Surrogate-model predictions

Q: What does ML-estimated r2SCAN+rVV10 give for TaGe2(10-10) deposited on NiS(11-20)?
A: The interfacial work of separation is 2.16 J/m².

Task: estimate the ML-estimated r2SCAN+rVV10 result for HfW2(110) deposited on Pd3B(001).
Answer: interfacial work of separation 4.8 J/m²

Task: estimate the ML-estimated r2SCAN+rVV10 result for Ni3Sn4(20-1) deposited on RuAl(100).
Answer: interfacial work of separation 3.9 J/m²

Task: estimate the ML-estimated r2SCAN+rVV10 result for Ir3Si4(100) deposited on Sr3As4(010) (remark: this method failed a lab check: work of separation).
Answer: interfacial work of separation 1.37 J/m²

Q: What does ML-estimated r2SCAN+rVV10 give for Pnma TiSi(110) on I4/mmm TiGa3(101)?
A: The interfacial work of separation is 2.87 J/m².

Task: estimate the ML-estimated r2SCAN+rVV10 result for Fm-3m Co2MnAl(100) on Pm-3m HoTl(100).
Answer: interfacial work of separation 3.49 J/m²

Q: What does ML-estimated r2SCAN+rVV10 give for CuSe2(101) deposited on Ta(110)?
A: The interfacial work of separation is 4.3 J/m².

Q: What does ML-estimated r2SCAN+rVV10 give for Cu(100) deposited on YMg(100)?
A: The interfacial work of separation is 2.63 J/m².